Estimates for ideal, clean interfaces

Q: What does ML-estimated r²SCAN+rVV10 give for CdI2-type PdTe<sub>2</sub> (0001) deposited on tetragonal Ga<sub>2</sub>Te<sub>5</sub> (100) (remark: this method failed a lab check: work of separation)?
A: The work of separation is 0.3 J/m².

Task: estimate the ML-estimated r²SCAN+rVV10 result for P63/mmc Ru(0001) on R-3c GaF3(0001) (remark: this method failed a lab check: work of separation).
Answer: work of separation 1.84 J/m²

Q: What does ML-estimated r²SCAN+rVV10 give for orthorhombic Ti<sub>3</sub>B<sub>4</sub> (001) deposited on hexagonal AuSn (10-10)?
A: The work of separation is 2.67 J/m².

Q: What does ML-estimated r²SCAN+rVV10 give for face-centered cubic Pd (100) deposited on FeB-type TiB (001)?
A: The work of separation is 4.89 J/m².

Task: estimate the ML-estimated r²SCAN+rVV10 result for orthorhombic Y<sub>3</sub>Ge<sub>4</sub> (001) deposited on monoclinic NbTe<sub>2</sub> (20-1).
Answer: work of separation 1.09 J/m²

Task: estimate the ML-estimated r²SCAN+rVV10 result for tetragonal Zr<sub>3</sub>Te (110) deposited on B2 ThTe (110).
Answer: work of separation 2.35 J/m²

Q: What does ML-estimated r²SCAN+rVV10 give for the interface between Ca (001) and GaN (11−20) (remark: this method failed its lab check)?
A: The work of separation is 1.98 J/m².

Q: What does ML-estimated r²SCAN+rVV10 give for cubic SrTl (110) deposited on hexagonal HfB<sub>2</sub> (10-11)?
A: The work of separation is 1.99 J/m².

Q: What does ML-estimated r²SCAN+rVV10 give for orthorhombic CuSe<sub>2</sub> (010) deposited on tetragonal Nb<sub>5</sub>Ge<sub>3</sub> (101)?
A: The work of separation is 3.28 J/m².

Task: estimate the ML-estimated r²SCAN+rVV10 result for hexagonal TiB<sub>2</sub> (0001) deposited on fcc Cu (100).
Answer: work of separation 4.58 J/m²

Task: estimate the ML-estimated r²SCAN+rVV10 result for I-42d CdSnAs2(110) on Fm-3m Rb2Te(110).
Answer: work of separation 0.49 J/m²

Q: What does ML-estimated r²SCAN+rVV10 give for cubic Laves phase MgCu<sub>2</sub> (111) deposited on trigonal CaMg<sub>2</sub>As<sub>2</sub> (0001) (remark: this method failed a lab check: work of separation)?
A: The work of separation is 1.44 J/m².

Task: estimate the ML-estimated r²SCAN+rVV10 result for tetragonal CrO<sub>2</sub> (100) deposited on orthorhombic Sr<sub>2</sub>SnS<sub>4</sub> (100) (remark: this method failed a lab check: work of separation).
Answer: work of separation 0.61 J/m²

Q: What does ML-estimated r²SCAN+rVV10 give for α-SeO<sub>2</sub> (100) deposited on ε-GaSe (0001)?
A: The work of separation is 0.19 J/m².

Q: What does ML-estimated r²SCAN+rVV10 give for hexagonal HfB<sub>2</sub> (0001) deposited on rhombohedral Al<sub>2</sub>O<sub>3</sub> (0001) (remark: this method failed a lab check: work of separation)?
A: The work of separation is 1.84 J/m².

Task: estimate the ML-estimated r²SCAN+rVV10 result for hexagonal Pm (0001) deposited on tetragonal Ti<sub>5</sub>Se<sub>4</sub> (100).
Answer: work of separation 1.58 J/m²